# Estimates from a network trained on simulations for known or invented materials (not first-principles results)

ML-r2SCAN meta-GGA predicts that CaGa$_{3}$N$_{3}$Sr$_{4}$(011) (Pnma) has a surface energy per unit area of 0.75 J/m^2.

ML-r2SCAN+rVV10 gives GeO$_{6}$Zr$_{2}$(101) (I4$_{1}$/amd) a surface energy per unit area of 1.45 J/m^2.

ML-r2SCAN meta-GGA predicts that Au$_{8}$Gd$_{3}$Ir$_{3}$(010) (Immm) has a surface energy per unit area of 1.22 J/m^2.

ML-r2SCAN+rVV10 gives the (114) surface of B10O12 (I41/a) a surface energy per unit area of 0.30 J/m^2.

ML-DFT (PBEsol) predicts that CrS$_{4}$V$_{4}$(100) (I4/m) has a surface energy per unit area of 1.24 J/m^2.

ML-r2SCAN meta-GGA predicts that AgAlMg(001) (Cmcm) has a surface energy per unit area of 0.98 J/m^2.

ML-r2SCAN meta-GGA predicts that In$_{6}$PdSr$_{2}$(21$\bar{3}$0) (P$\bar{3}$m1) has a surface energy per unit area of 0.63 J/m^2.

ML-r2SCAN+rVV10 gives CrMg$_{2}$S$_{8}$Y$_{3}$(0001) (R$\bar{3}$m) a surface energy per unit area of 0.88 J/m^2.

ML-r2SCAN meta-GGA predicts that As$_{26}$Ga$_{27}$N(012) (P1) has a surface energy per unit area of 0.73 J/m^2.

ML-r2SCAN meta-GGA gives the (011) surface of CaAg2 (Imma) a surface energy per unit area of 0.76 J/m^2.

ML-r2SCAN+U+rVV10 predicts that NaO$_{2}$Ra(121) (P2$_{1}$/c) has a surface energy per unit area of 0.67 J/m^2.

ML-r2SCAN+U predicts that Ba$_{2}$NiO$_{3}$(11$\bar{1}$) (C2/c) has a surface energy per unit area of 0.70 J/m^2.

ML-r2SCAN meta-GGA gives C$_{18}$H$_{16}$FNO(011) (P2$_{1}$) a surface energy per unit area of 0.04 J/m^2.

ML-r2SCAN+rVV10 gives As$_{2}$Ca$_{3}$Mg$_{2}$S$_{2}$(001) (I4$_{1}$/acd) a surface energy per unit area of 0.64 J/m^2.

ML-r2SCAN meta-GGA gives MoN$_{6}$Nb$_{3}$(100) (P2$_{1}$/m) a surface energy per unit area of 1.59 J/m^2.

ML-r2SCAN meta-GGA gives K$_{2}$O$_{10}$S$_{3}$Sb$_{2}$Sc$_{4}$(010) (P2$_{1}$/m) a surface energy per unit area of 0.45 J/m^2.